Estimated by a model fitted to DFT

ML-predicted r²SCAN+rVV10 run on Fd-3m YNi2 (111) deposited on Pnma ThS2 (001) (remark: this method failed a lab check: work of separation) finished: interface separation energy = 2.2 J/m^2
ML-predicted r²SCAN+rVV10 run on P-62m TaN (10-10) deposited on I4/mmm HfH2 (112) finished: interface separation energy = 3.2 J/m^2
ML-predicted r²SCAN+rVV10 run on CuAu (101)–MoO3 (100) interface (remark: this method failed a lab check: a work of adhesion's change between two substrates) finished: work of interfacial separation per unit area = 0.7 J/m^2
ML-predicted r²SCAN+rVV10 run on P-6m2 MoP (10-11) deposited on Cmmm BiTi8O7 (010) finished: interface separation energy = 2.7 J/m^2
ML-predicted r²SCAN+rVV10 run on Tl (0001)–B-terminated Mo2B (001) interface (remark: this method has passed no lab check, and failed one on pairs that react) finished: work of interfacial separation per unit area = 1.6 J/m^2
ML-predicted r²SCAN+rVV10 run on C2/m NbAs2(001) on I41/amd MoB(001) finished: interface separation energy = 3.4 J/m^2
ML-predicted r²SCAN+rVV10 run on P6/mmm LaZn5 (11-21) deposited on C2/m Nb2Se (001) finished: interface separation energy = 1.5 J/m^2
ML-predicted r²SCAN+rVV10 run on Pm-3m RuAl (111) deposited on Fm-3m CaSe (100) (remark: this method failed a lab check: work of separation) finished: interface separation energy = 1.5 J/m^2
ML-predicted r²SCAN+rVV10 run on Cr (110)–zinc blende-structured BN (110) interface (remark: this method failed its lab check) finished: work of interfacial separation per unit area = 3.2 J/m^2
ML-predicted r²SCAN+rVV10 run on P4/nmm BiOCl(001) on Fm-3m LiCl(100) finished: interface separation energy = 0.2 J/m^2
ML-predicted r²SCAN+rVV10 run on R-3m NaN3(01-12) on Cmme Pb2OClF(010) finished: interface separation energy = 0.3 J/m^2
ML-predicted r²SCAN+rVV10 run on Fm-3m TiN (100) deposited on Pnma Nb2C (201) finished: interface separation energy = 3.4 J/m^2